Neural-network predictions:

Calculations on CuAl(001) on a hexagonal CdSe(10-10) substrate, fit 4 with ML-r2SCAN+rVV10 (remark: this method failed a lab check) yield an ideal work of separation of 1.17 J/m².